These calculated values have been blurred a little, so none is exact.

The transition level above valence band (0/-1) obtained with approximate HSE06 for B on Si's site next to In on Si's site in diamond cubic Si (Fd-3m) is 0.2 eV.
Estimated work of separation for a Ni (001)/TiO2-terminated cubic perovskite-structured BaTiO₃ (001) stack (remark: this method failed a lab check: a work of adhesion's change between two substrates) (approximate r2SCAN+rVV10): 2.0 J/m².
Method: approximate HSE06; property: binding energy (positive if they attract) (between neutral defects); structure: Mg on Zr's site next to N on O's site in monoclinic ZrO2 (P21/c); value: 2.28 eV.
In the case of N migration by the interstitial mechanism in SnO2 (P42/mnm, rutile, charge +1, unpaired electrons: 2) (remark: If the spin changes on the way, to 0 unpaired electrons, the barrier in r2SCAN could be as low as 1.06 eV; If the spin changes on the way, to 0 unpaired electrons, the barrier in HSE06 could be as low as 1.03 eV), the migration barrier (along [1 -1 0]) from approximate r2SCAN is about 1.7 eV.
The short answer is that the approximate HSE06 migration barrier (along [0 0 1]) for Hf-vacancy-assisted migration of Hf-site Sc in monoclinic HfO₂ (P2₁/c, monoclinic, q=-5) (remark: The guest and the vacancy have formal charges of one sign, so they may repel, and be kept together only by the definition) is about 1.9 eV.
Evaluating the shift of the band offsets (AlAs less GaAs) for boron substituted for aluminum or gallium at the interface between AlAs and the GaAs(001) substrate (1.56×10¹⁴ atoms/cm²) with approximate HSE06 gives about 0.0 eV.
The approximate r2SCAN prediction for the segregation energy (from the interior of In0.5Al0.5As) of nitrogen occupying the arsenic site at the boundary between the In₀.₅Al₀.₅As layer and the underlying In₀.₅Ga₀.₅As(001) (0.72×10¹⁴ atoms/cm²) is -0.04 eV.
For the conduction offset (film less substrate) of the GaP (110)/HfO₂ (010) (Pbca) interface, approximate r2SCAN+rVV10 with HSE06 band edges yields -0.19 eV.
